Estimates, from a fitted model

Columns: ML-estimated formation enthalpy [eV/atom]; ML-estimated volume per atom [Å³]
F-43m Ag8GeO6: -0.50, 15.16
LiNdF4: -4.04, 12.46
Rb2Mn2SiF12: -3.11, 14.75
ErPt0.05Au5.65: -0.40, 18.40
CaHo3H3S3O16: -2.46, 11.34
EuMn2: -0.05, 20.1
SbGe: -0.02, 26.3
NbF4: -3.06, 13.27
CdCr2Se7: -0.51, 23.0
Na2Cd3H2Te3O12F4: -1.59, 12.82
Na6CaSO7: -2.14, 13.16
LiK2BrO: -1.74, 22.6
Ca3Al8: -0.28, 21.0
sulfur monoxide (P2_1/c): -0.84, 19.15
Ho2Tl3Ag3S6: -0.98, 23.5
TaAu3: -0.08, 16.83
InPt: -0.55, 19.33
BeH2WSeS4: -0.49, 19.82
Cc SrH6SO7: -1.59, 10.11
CoLu2O4: -3.10, 12.71
Cs2KPdCl6: -1.68, 31.3
Cs2NaErBr6: -2.17, 35.7
Na5SbO5: -1.81, 13.79
Zn3SnH2: 0.05, 15.17